Neural-network predictions for real and hypothetical materials (not first-principles results).

Crystal	Space group	Case	Method	Remark	E$_{vac}$ − E$_{VBM}$ [eV]
Tl4RuO4	P42/n	(100) surface	ML-r²SCAN+rVV10	-	4.15
Y2InN3	P-3m1	(10-12) surface	ML-r²SCAN+rVV10	-	3.80
TlAs$_{3}$O$_{8}$(10$\bar{1}$0) surface	P$\bar{3}$	-	ML-DFT (r2SCAN)	-	7.55
BaPS(001) surface	Pnma	-	ML-r²SCAN+rVV10	-	3.79
Li2CdSnS4	Pmn21	(010) surface	ML-r²SCAN+rVV10	-	6.34
Ag2GeO2F2	C2/m	(010) surface	ML-DFT (r2SCAN)	-	6.26
H2MoO4	P21/c	(100) surface	ML-r²SCAN+rVV10	-	8.43
Sr$_{2}$AgAsH$_{3}$O$_{5}$(101) surface	P1	-	ML-DFT (r2SCAN)	-	4.54
RbPt$_{2}$IrSe$_{6}$(201) surface	C2/m	-	ML-r²SCAN+rVV10	-	4.60
La$_{2}$InGaSe$_{5}$(041) surface	Cmc2$_{1}$	-	ML-DFT (r2SCAN)	-	4.85
BSBr(010) surface	Pca2$_{1}$	-	ML-r²SCAN+rVV10	-	6.63
copper metavanadate (CuV$_{2}$O$_{6}$)	P$\bar{1}$	(10$\bar{1}$) face	ML-DFT (r2SCAN)	-	7.69
germanium monosulfide (GeS)	R3m	(0001) face	ML-DFT (r2SCAN)	-	4.77
Dy$_{2}$Ge$_{6}$Se$_{9}$(01$\bar{1}$2) surface	R$\bar{3}$m	-	ML-r²SCAN+rVV10	4f levels left out	4.83
radium selenide (RaSe)	Fm$\bar{3}$m	(110) face	ML-r²SCAN+rVV10	-	4.16
Ga$_{2}$Al$_{2}$GeSb$_{2}$Te(011) surface	P2$_{1}$2$_{1}$2	-	ML-r²SCAN+rVV10	-	4.94